Estimates for ideal, clean interfaces

Formula, Functional, Remark, Ideal work of separation [J m⁻²]
YIr2(100)/calcium oxide (100) interface, ML-estimated r2SCAN+rVV10, this method failed a lab check: work of separation, 1.13
Cmcm CrB(111) on I4/mmm HfH2(101), ML-estimated r2SCAN+rVV10, -, 3.27